Surrogate-model predictions

## Fm-3m HfN(100) on I41/amd Mo2N(100)
surrogate r2SCAN+rVV10 results
separation work: 2.7 J/m2

## Fm-3m Ir2P(100) on F-43m ScPdSb(100)
surrogate r2SCAN+rVV10 results
remark: this method failed a lab check: work of separation
separation work: 3.4 J/m2

## Au(110) on a NbGa3(101) substrate
surrogate r2SCAN+rVV10 results
separation work: 2.7 J/m2

## Rh(111) on a CdO(100) substrate
surrogate r2SCAN+rVV10 results
remark: this method failed a lab check: work of separation
separation work: 1.7 J/m2

## TaAs(001) on a Nb2C(100) substrate
surrogate r2SCAN+rVV10 results
separation work: 3.6 J/m2

## LaPb3(111) on a GaGeTe(0001) substrate
surrogate r2SCAN+rVV10 results
remark: this method failed a lab check: work of separation
separation work: 0.5 J/m2

## YSi(010) on a CaF2(110) substrate
surrogate r2SCAN+rVV10 results
remark: this method failed a lab check: work of separation
separation work: 1.1 J/m2

## MoC(10-10) on a Li2Se(111) substrate
surrogate r2SCAN+rVV10 results
remark: this method failed a lab check: work of separation
separation work: 0.6 J/m2